At the ML-DFT (r2SCAN) level, Ga<sub>13</sub>Nd<sub>2</sub>Ni<sub>18</sub>O<sub>13</sub>Pr<sub>2</sub> in No. 1 shows a B<sub>0</sub> of 125 GPa.

According to ML-r2SCAN+rVV10, Ga6AgP3Se3S in Cmm2 has a B<sub>0</sub> of 67 GPa.

According to ML-DFT (r2SCAN), AlBaLi<sub>3</sub>O<sub>4</sub> in No. 162 has a B<sub>0</sub> of 90 GPa.

According to ML-DFT (r2SCAN), Ti2Fe2Ir2GaAl in P-4m2 has a B<sub>0</sub> of 232 GPa.

At the ML-DFT (r2SCAN) level, Sc8Zn7Fe3Cu3Pd9 in R-3m shows a B<sub>0</sub> of 121 GPa.

According to ML-DFT (LDA), Os<sub>3</sub>ReSc<sub>2</sub>WZr in No. 25 has a B<sub>0</sub> of 247 GPa.

According to ML-DFT (r2SCAN), MgO<sub>6</sub>TeTi in No. 149 has a B<sub>0</sub> of 129 GPa.

According to ML-DFT (r2SCAN), KFe2O3 in Cmmm has a B<sub>0</sub> of 101 GPa.

At the ML-DFT (r2SCAN) level, Pt<sub>2</sub>Si<sub>2</sub>Sn in No. 194 shows a B<sub>0</sub> of 154 GPa.

According to ML-r2SCAN+rVV10, As<sub>2</sub>Cs<sub>3</sub>PtSe<sub>4</sub>Te in No. 51 has a B<sub>0</sub> of 17.0 GPa.

At the ML-DFT (r2SCAN) level, Pt<sub>2</sub>SbSn in No. 59 shows a B<sub>0</sub> of 139 GPa.

At the ML-DFT (r2SCAN) level, Ag<sub>4</sub>Ga<sub>2</sub>Sc<sub>3</sub> in No. 12 shows a B<sub>0</sub> of 90 GPa.